Surrogate-model predictions

ML-predicted HSE06 gives the 1NN complex of the Nb-on-Si substitution with the Cr interstitial in β-Si3N4 (space group P63/m) a complex binding energy for total charge 0 of 1.57 eV.